At the ML-r²SCAN level, a (110)-oriented surface of Lu3MgO (Pm-3m) shows a surface energy of 1.31 J/m².